Learned estimates of DFT results for materials that may not exist.

formula & symmetry & system & method & result \\
\hline
Y3ZrCu3O8 & P-1 & - & ML-r2SCAN+rVV10 & Tr(κ$_{L}$)/3 of the isotopically pure material at 300 K (BTE, r2SCAN functional) 6.0 W/(m K) \\
Cs1 F3 Zn1 & R$\bar{3}$m, No. 166 & temperature: 300 K & ML-r2SCAN+U & monoisotopic lattice thermal conductivity 1.85 W/(m K) \\